Machine-learning estimates for materials that may not exist (not calculations)

ML-r2SCAN+rVV10 with HSE06 band edges predicts that F-43m GaAs(111)B with a C2/c BiO₂(100) overlayer, fit 2 has a band offset VBM(film) − VBM(substrate) of -1.97 eV.
an ML model of the study of adsorption in HSE06 (starting from r2SCAN's structures) gives the orthorhombic Gd₇Pt₂Te₂(011) surface [No. 44] a H adsorption energy (HSE06) of -1.02 eV.
ML-r2SCAN+rVV10 predicts that bilayer AgCSeO3F3 (remark: this method failed a lab check) has a work of separation W_sep of 0.191 J/m².
ML-r2SCAN+U and HSE06 gives orthorhombic CaCo(SeO₄)₂ [No. 60] an ion-clamped dielectric constant of 2.98.